Predictions of a model fitted to DFT for possibly hypothetical materials (not first-principles results)

[ML-r²SCAN+rVV10] Zn (0001)/PtCoO2 (01−12) stack (remark: this method failed a lab check): work of separation = 1.58 J/m²